Read every value below as a machine-learned estimate of what the stated method would give, not as a calculation or measurement. Some random noise has been added.

Turning to Cu at an interstitial site at the interface of Si(111) with an overlayer of W5Si3 (remark: an idealized interface), the estimated r2SCAN interfacial segregation energy amounts to about -1.61 eV.
With exchange and correlation described by estimated r2SCAN+rVV10, the relaxed separation work (lower of the values for leaving the impurity on the film or on the substrate) for Mg(0001) on YOF(0001) (rhombohedral oxyfluoride structure) with 4.6e14 F atoms per square centimetre trapped beneath the film (remark: this method failed a lab check: a work of adhesion's change between two substrates) is about 0.45 J/m2.
Modelling crystalline InGaZnO4, with Ga and Zn ordered in rows with one Ge atom in place of a host In atom sitting right next to an extra Ti atom between lattice sites with estimated HSE06, one finds that the neutral complex binding energy is 1.0 eV.
If you need the neutral-state binding energy for a defect pair in monolayer MoTe2 with the As_Mo substitutional defect next to Sb on the Mo sublattice, estimated HSE06 gives about 0.85 eV.
For quartz-type GeO2 with one W atom in place of a host Ge atom sitting right next to N on the O sublattice, the estimated HSE06 neutral-pair binding energy (positive when the pair is more stable than its separate neutral parts) is 2.9 eV.
This section concerns Os (hcp) on Si(001) with a single F interstitial at the interface (remark: an idealized interface), whose segregation energy (dopant energy at the best interface site minus that inside the semiconductor) in estimated r2SCAN is -1.3 eV.
[estimated HSE06] The neutral binding energy (referenced to the two isolated neutral defects, positive if pairing is favoured) for one C atom adsorbed on the sheet next to Pd substituting for Mo in monolayer MoS2 is 1.57 eV.
Estimated HSE06 predicts the neutral-pair binding energy (positive when the pair is more stable than its separate neutral parts) for InP (F-43m) with the Ru_i defect sitting right next to Zr at an interstitial site to be 1.83 eV.
The predicted pairing energy (isolated neutral defects minus neutral pair, positive if bound) for Au at a site normally held by Si as a nearest neighbour of Cu on the Si sublattice in SiGe, ordered as zinc blende (the real alloy is random), using estimated HSE06, is 0.3 eV.
If you need the interfacial segregation energy (energy at the preferred interface site, taking the semiconductor interior as zero) for substitutional In where ScSi meets SiGe(110) (remark: an idealized interface), estimated r2SCAN gives -1.0 eV.
Estimated r2SCAN | VGe2 on Si(001) with substitutional Sn at the interface (remark: an idealized interface) | dopant segregation energy (best interface site relative to the semiconductor interior, negative if the interface is preferred) | -0.32 eV
